Surrogate-model predictions for materials that may not exist (not simulated directly).

## orthorhombic CuNd2RbS4 in Pmm2
ML-r²SCAN results
static k value: 14

## monoclinic Br6K2NpRb in P2_1/c
ML-r2SCAN+U+rVV10 and PBEsol+U results
static k value: 6.2

## orthorhombic Ca2MgO3 in Cmc2_1
ML-r2SCAN and r2SCAN+rVV10 results
static k value: 8

## Ag2CdPbS4 in Pc
ML-r2SCAN and r2SCAN+rVV10 results
static k value: 12

## monoclinic CeHfLa3Ni2O20P4 in C2/c
ML-r2SCAN+U and HSE06 results
static k value: 14

## orthorhombic CrF3O3V2 in Pmn2_1
ML-r2SCAN+U and HSE06 results
static k value: 11

## LuGaSe3 in Imma
ML-r²SCAN results
static k value: 13

## AlO(OH) in Pmn21
ML-r2SCANh results
static k value: 9

## orthorhombic NiFeF5·2H2O in Imma
ML-r2SCAN+U and HSE06 results
static k value: 6.5

## rhombohedral AlScSe5Zn2 in R3m
ML-r2SCAN and PBEsol+U results
static k value: 13

## LaMn3AlTi3O12 in R-3
ML-HSE06 results
static k value: 47

## CsTmS2 in R-3m
ML-r²SCAN results
static k value: 12

## monoclinic MoO6Si2 in C2/c
ML-r2SCAN+U and HSE06 results
static k value: 8

## monoclinic NaO4Rb3Ti in P2_1/c
ML-PBEsol+U results
static k value: 9

## rhombohedral Al2MgTe4 in R-3m
ML-r²SCAN results
static k value: 10

## triclinic Ge6N2O12Ra3 in P1
ML-r²SCAN results
static k value: 10

## tetragonal magnesium ferrite in I4_1/amd
ML-r2SCAN+U and HSE06 results
static k value: 14

## Cu2CoAsO5 in C2/m
ML-r2SCAN+U and HSE06 results
static k value: 10

## orthorhombic GeO6Sr2Zr in Ima2
ML-r²SCAN results
static k value: 22

## orthorhombic aluminum vanadate in C222_1
ML-r²SCAN results
static k value: 4.4

## orthorhombic F22PdRu2Xe5 in Fmmm
ML-r2SCAN and HSE06 results
static k value: 4.9

## triclinic O7Ti2W in P-1
ML-r2SCAN+rVV10 and HSE06 results
static k value: 52

## InGeNbO6 in P42nm
ML-r²SCAN results
static k value: 24

## monoclinic O18RuTi2Y6Zn3 in P2_1
ML-r2SCAN, with HSE06's ε∞ results
static k value: 22